Estimates for ideal, clean interfaces

We ran estimated r2SCAN+rVV10 on cubic KCl(100) covered by TaN(11-20) (P-62m) (remark: this method failed a lab check: work of separation) and found that its work of interfacial separation is 0.35 J/m².